Estimates for ideal, clean interfaces

I-43d Y2C3(110) on P213 RuGe(110)
functional: ML-predicted r²SCAN+rVV10
remark: this method failed a lab check: work of separation
work of separation: 2.62 J/m²

Cmcm TiSi2(010) on P63/mmc MnSb(10-10)
functional: ML-predicted r²SCAN+rVV10
work of separation: 2.09 J/m²

P6222 NbSi2(10-10) on Cmcm LaRh(010)
functional: ML-predicted r²SCAN+rVV10
work of separation: 2.83 J/m²

film of MnSb(10-10) on Be(10-11)
functional: ML-predicted r²SCAN+rVV10
work of separation: 2.03 J/m²

film of Al(100) on Pd20Te7(11-20)
functional: ML-predicted r²SCAN+rVV10
work of separation: 3.17 J/m²

film of Pd(111) on GaAs(111)A
functional: ML-predicted r²SCAN+rVV10
remark: this method failed a lab check: work of separation
work of separation: 2.48 J/m²

R-3c Ga2O3(01-12) on Pmc21 InGaN2(010) [wurtzite (10-10)]
functional: ML-predicted r²SCAN+rVV10
work of separation: 1.58 J/m²

P63/mcm Zr5Ge3(0001) on P63mc CdBr2(0001) [4H polytype]
functional: ML-predicted r²SCAN+rVV10
remark: this method failed a lab check: work of separation
work of separation: 0.98 J/m²